Machine-learning estimates, not calculations

Pm-3m Sc$_3$InN (110)/I4/mmm Sr$_4$As$_2$O (001) junction; ML-r2SCAN+rVV10 (remark: this method failed a lab check: work of separation); work of interfacial separation: 1.3 J/m^2
Im-3m Fe(110) on Pnma PtGe(101); ML-r2SCAN+rVV10; work of interfacial separation: 3.5 J/m^2
P6$_3$/mmc Zr (0001)/P2$_1$/c Ag$_2$SiS$_3$ (001) junction; ML-r2SCAN+rVV10 (remark: this method failed a lab check: work of separation); work of interfacial separation: 2.2 J/m^2
P6$_3$/mmc RhTe (10-10)/Pm-3n V$_3$Sb (110) junction; ML-r2SCAN+rVV10; work of interfacial separation: 3.9 J/m^2
Pbcn W$_2$C (010)/P4$_2$/mnm MgF$_2$ (101) junction; ML-r2SCAN+rVV10 (remark: this method failed a lab check: work of separation); work of interfacial separation: 1 J/m^2
Pm-3m SrTl(111) on Fm-3m Cu(111); ML-r2SCAN+rVV10; work of interfacial separation: 1.9 J/m^2
P6$_3$/mmc Ti$_2$AlN (0001)/Cmcm YSi (001) junction; ML-r2SCAN+rVV10; work of interfacial separation: 3 J/m^2
I-42d CuAlTe$_2$ (001)/P6$_3$/mmc BN (0001) junction; ML-r2SCAN+rVV10; work of interfacial separation: 0.2 J/m^2
Pnnm RuSb$_2$ (010)/Cmcm BaZnOS (010) junction; ML-r2SCAN+rVV10; work of interfacial separation: 0.4 J/m^2
P6$_3$/mmc Zn (0001)/F-43m BeS (110) junction; ML-r2SCAN+rVV10 (remark: this method failed a lab check: work of separation); work of interfacial separation: 0.3 J/m^2
Fddd TiSi2(010) on P-3m1 Ni2In3(01-11); ML-r2SCAN+rVV10; work of interfacial separation: 2.1 J/m^2
P-3m1 HfTe$_2$ (0001)/Fm-3m Au (110) junction; ML-r2SCAN+rVV10; work of interfacial separation: 0.9 J/m^2
P-6m2 WN (10-10)/Pm-3m Cu$_3$Au (100) junction; ML-r2SCAN+rVV10; work of interfacial separation: 2.6 J/m^2
Fm-3m NiSi$_2$ (111)/Im-3m W (111) junction; ML-r2SCAN+rVV10; work of interfacial separation: 4.2 J/m^2
Cmcm ScGe2(021) on Fm-3m Pt(110); ML-r2SCAN+rVV10; work of interfacial separation: 4.2 J/m^2
I4/mcm Ta$_2$Ni (101)/Im-3m Ta (110) junction; ML-r2SCAN+rVV10; work of interfacial separation: 4.8 J/m^2